Neural-network predictions for known or invented materials (not calculations).

With ML-r2SCAN+U, we obtain for Sr<sub>9</sub>TiMn<sub>2</sub>Cu<sub>3</sub>O<sub>18</sub> (Pm) (remark: without LO-TO splitting) a highest-frequency Γ mode without LO–TO splitting of 711 cm^-1.